amorphous tin titanium oxynitride (Ti/(Sn+Ti) = 0.3, N/(N+O) = 0.29) by ML-r²SCAN+rVV10 (remark: a learned potential made the glass) -> energy of formation from the elements -1.8 eV atom⁻¹
amorphous Ta93N7 at 2.399 g/cm³ by ML-r²SCAN+rVV10 (remark: a learned potential made the glass) -> energy of formation from the elements 0.2 eV atom⁻¹